Rough figures, taken from calculations and perturbed at random.

For the junction between In0.0625Al0.875Ga0.0625As and In0.3125Al0.6875As0.125P0.875, coherently strained to (110)-oriented GaAs, approximate HSE06+SOC gives the hole barrier from the first layer into the second as 0.2 eV.
In the case of the junction between KNbO3 and KxAg1−xNbO3 (x = 0.5), coherently strained to (001)-oriented SrTiO3, the hole barrier from the first layer into the second from approximate dielectric-dependent hybrid+SOC is about -0.49 eV.
Approximate dielectric-dependent hybrid+SOC puts the hole barrier from the first layer into the second for the junction between β-(AlxIn1−x)2O3 (x = 0.75) and β-(AlxGa1−x)2O3 (x = 0.125), coherently strained to (001)-oriented β-Al0.25Ga1.75O3 (remark: this method failed a lab check: barrier for holes) at -0.11 eV.
In the case of CdTe/Cd0.5625Mg0.4375Se0.375Te0.625 on CdTe(001), the hole barrier from the first layer into the second from approximate HSE06+SOC is about 0.50 eV.
Using approximate dielectric-dependent hybrid+SOC, we find that the hole barrier from the first layer into the second for the junction between β-AlGaO3 and β-(AlxGa1−x)2O3 (x = 0.625), coherently strained to (−201)-oriented β-AlGaO3 (remark: this method failed a lab check: barrier for holes) is about -0.01 eV.
Here the hole barrier from the first layer into the second for Cd0.125Mg0.875Se/InAs0.5P0.25Sb0.25 on InAs(110) is given by approximate HSE06+SOC as about -1.80 eV.
In the case of the junction between Al0.3125Ga0.6875As0.75Sb0.25 and In0.1875Al0.75Ga0.0625As, coherently strained to (001)-oriented InP, the hole barrier from the first layer into the second from approximate HSE06+SOC is about 0.5 eV.
What does approximate dielectric-dependent hybrid+SOC give for the hole barrier from the first layer into the second of the junction between SrSnO3 and LaScxLu1−xO3 (x = 0.75), coherently strained to (001)-oriented SrSnO3? -0.91 eV.
Note that the approximate HSE06+SOC hole barrier from the first layer into the second for the junction between HgxCd1−xTe (x = 0.0625) and CdxMg1−xTe (x = 0.625), coherently strained to (001)-oriented CdTe is 0.4 eV.
Density functional theory with approximate HSE06+SOC puts the hole barrier from the first layer into the second for the junction between In0.0625Al0.625Ga0.3125N and GaN, coherently strained to (0001)-oriented GaN (remark: this method failed a lab check: barrier for holes) at -0.54 eV.
The predicted hole barrier from the first layer into the second for the junction between Al0.5Ga0.5As0.6875Sb0.3125 and Al0.4375Ga0.5625As0.4375Sb0.5625, coherently strained to (001)-oriented InP, using approximate HSE06+SOC, is -0.1 eV.
Question: For the junction between In0.125Al0.625Ga0.25N and AlxGa1−xN (x = 0.375), coherently strained to (0001)-oriented GaN (remark: this method failed a lab check: barrier for holes), what is the hole barrier from the first layer into the second in approximate HSE06+SOC? Answer: about -0.2 eV.
For the junction between La0.5Bi0.5Sc0.5In0.5O3 and KNbO3, coherently strained to (001)-oriented PbHf0.75Sn0.25O3, we find the approximate dielectric-dependent hybrid+SOC hole barrier from the first layer into the second to be about 0.3 eV.
Q: What is the approximate dielectric-dependent hybrid+SOC hole barrier from the first layer into the second for the junction between β-Ga2O3 and β-Al0.25In0.5Ga1.25O3, coherently strained to (010)-oriented β-Ga2O3 (remark: this method failed a lab check: barrier for holes)? A: about -0.36 eV.
Note that the approximate HSE06+SOC hole barrier from the first layer into the second for the junction between InAs and In0.625Al0.375As0.625Sb0.375, coherently strained to (001)-oriented GaSb is about 0.0 eV.
The value we adopt for the approximate dielectric-dependent hybrid+SOC hole barrier from the first layer into the second of the junction between BaSnxTi1−xO3 (x = 0.25) and SrSnxTi1−xO3 (x = 0.75), coherently strained to (001)-oriented BaSn0.25Ti0.75O3 is about 0.39 eV.
Evaluating the hole barrier from the first layer into the second for the junction between InxGa1−xAs (x = 0.5) and InAs1−xPx (x = 0.5625), coherently strained to (001)-oriented InP with approximate HSE06+SOC gives about -0.01 eV.
